ML-r²SCAN+rVV10 predicts that Mo3OsLi3 (space group Amm2) has a cohesive energy of 4.47 eV per atom. ML-r²SCAN+U gives BaMn5SnSb3O18 (space group P-421m) an effective mass of electrons in the (001) plane of 1.91 m_0. ML-r²SCAN+rVV10 with HSE06 band edges gives Y_Se in Mg2Al2Se5 (space group P-3m1) (at the chemical potential limit most favorable to the defect) (remark: further charges may be stable) an E_form at the VBM (q = -1) of 4.65 eV. ML-DFT-r2SCAN predicts that Y4Mg4In2Sn (space group Pm) has a cohesive energy per atom with spin-orbit coupling (SOC) of 3.22 eV per atom. ML-r²SCAN+rVV10 predicts that ordered Cs0.25K0.375Na0.375Br (space group P1) has a phonon contribution to the Helmholtz free energy (T = 600 K) of -254 meV atom⁻¹. ML-r²SCAN+U gives Lu4Al2Tl3Te3O24 (space group I222) a phonon contribution to the Helmholtz free energy (T = 1000 K) of -227 meV atom⁻¹. ML-r²SCAN+U predicts that CaW4O12 (space group P1) has a density of states effective mass for electrons of 1.78 m_0. ML-r²SCAN shifted to the HSE06 gap+SOC gives Cs3Rb2AgI6 (space group C2/m) an estimated absorption onset energy minus bandgap of 0.192 eV.